Formula	Symmetry	Case	Method	Remark	Result
NiMnSb (111) [F4̄3m]/Au (100) [Fm3̄m]	-	-	ML-r2SCAN+rVV10	this method failed a lab check	work of separation 2.8 J m-2
Ge₂SiS₆	P1̄	-	ML-r2SCAN+rVV10	without LO-TO splitting	highest Γ-point phonon frequency 561 cm^-1
Ba₂PoF₂	I4/mmm	-	ML-r2SCAN+rVV10	-	estimated E_gap 2.4 eV
SbAlO₄	P2₁/c	-	ML-DFT (r2SCAN)	-	ε_∞ (r2SCAN) 3.7
Na3In	I4/mmm	(100) surface	ML-DFT (r2SCAN)	-	electron work function 2.7 eV
Ir₃Cd electrode on a-HfO₂, interfacial oxygen 7 nm⁻²	-	-	ML-DFT (r2SCAN)	a learned potential made the glass; this method failed a lab check	WF_eff 5.5 eV
In₀.₅Al₀.₀₆₂₅Ga₀.₄₃₇₅As/Al₀.₅Ga₀.₅As₀.₄₃₇₅Sb₀.₅₆₂₅ heterojunction, pseudomorphic on Hg₀.₀₆₂₅Cd₀.₉₃₇₅S(001)	-	-	ML-HSE06 + spin-orbit coupling	this method failed a lab check	electron barrier from the first layer into the second layer 0.9 eV
a-Nb₀.₇Y₀.₃O₂.₂ deposited on 4H-SiC	-	-	ML-r2SCAN with hybrid band edges	a learned potential made the glass; this method failed a lab check	electron barrier from the semiconductor into the insulator -0.3 eV
GaSb₀.₇₅As₀.₂₅/Ga₀.₁₂₅In₀.₈₇₅As heterojunction, pseudomorphic on GaAs(001)	-	-	ML-HSE06 + spin-orbit coupling	this method failed a lab check	electron barrier from the first layer into the second layer -0.7 eV
Cs₂MgGeS₄	Fddd	-	ML-r2SCAN and r2SCAN+rVV10	-	static k value 7
YTaO₄	P2/c	substitutional Nb impurity at the Ta site	ML-DD-RSH-CAM	further charges may be stable	(0/1-) defect level above the top of the valence band 5.4 eV
Hf₈GeC₃N₁₆	P1̄	-	ML-DFT (r2SCAN)	-	estimated E_gap 2.0 eV
Na₂LiNpO₄	P2/m	(001) surface, from the bulk band edges	ML-DFT (r2SCAN)	-	ionisation energy 2.5 eV
CuAl₂ (110) [I4/mcm]/SnO₂ (101) [P4₂/mnm]	-	-	ML-r2SCAN+rVV10	this method failed a lab check	work of separation 2.9 J m-2
H in Cu at 800 K	-	-	ML-DFT (r2SCAN)	-	grain-boundary segregation free energy ΔG_seg -0.2 eV
amorphous Ag₈Sb₇₂S₂₀	-	-	ML-r2SCAN with HSE06's shift	a learned potential made the glass; this method failed a lab check	estimated Tauc gap 0.3 eV
amorphous Ga₁₅Ge₂₅Te₁₇S₄₃	-	-	ML-r2SCAN+D3	a learned potential made the glass	formation energy -0.3 eV per atom
amorphous Ga₈Ge₂₆Si₉Se₅₇	-	-	ML-r2SCAN+D3	a learned potential made the glass	formation energy -0.3 eV per atom
β-Al1.5In0.25Ga0.25O3/β-Al0.75In0.25GaO3 on β-Al1.25Ga0.75O3(−201)	-	-	an ML model of a dielectric-dependent hybrid + spin-orbit coupling	this method failed a lab check	electron barrier from the first layer into the second layer -0.5 eV
amorphous Ge45As22Sb4Te29	-	-	ML-DFT (r2SCAN)	a learned potential made the glass	zero-frequency dielectric constant 27
Zr7TiO16	P1	-	ML-DFT (r2SCAN)	-	isotopically pure average lattice thermal conductivity at 300 K (r2SCAN, BTE) 4 W/m-K
Sr₃Y₂O₆	I4/mmm	(001) surface, from the bulk band edges	ML-DFT (r2SCAN)	-	ionisation energy 4.6 eV
P63/mmc Ti(0001) on I-42m Cu2ZnGeS4(001)	-	-	ML-r2SCAN+rVV10	this method failed a lab check	work of separation 3.4 J m-2
BaP6O16	Amm2	Si on P's site	an ML model of the study of a defect (r2SCAN, against HSE06's band edges, with one trapped carrier's self-interaction removed)	further charges may be stable	mid-gap defect formation energy in the most favourable chemical-potential limit 0.3 eV
Sr₃TiO₅	I4/mcm	-	ML-hybrid DFT (HSE06)	-	estimated E_gap 4.5 eV
PtCuIn	C2/m	-	ML-DFT (r2SCAN)	-	B_0 144 GPa
SrSbMo4AsO16	P1	interstitial Mo, in the growth that favours it most	ML-r2SCAN with HSE06 band edges	further charges may be stable	defect formation energy at mid-gap 2.8 eV
TlBiTe₂ (0001) [R3̄m] on a SiSe₂ (0001) [P3̄m1] substrate	-	-	ML-r2SCAN+rVV10 with HSE06 band edges	-	hole barrier from the film into the substrate 1.1 eV
BeZr on amorphous HfO2	-	-	ML-DFT (r2SCAN)	a learned potential made the glass; this method failed a lab check	WF_eff 3.5 eV
Cs2MgBr3Cl	Immm	-	ML-r2SCAN+rVV10	-	valence-band hole effective mass 2.5 mₑ
MnRu₃	Cmcm	-	ML-DFT (r2SCAN)	-	estimated E_gap 0.0 eV
Mo (110)/monolayer PbI₂	-	-	ML-r2SCAN+rVV10 with HSE06 band edges	this method failed a lab check	Φ_Bn 1.0 eV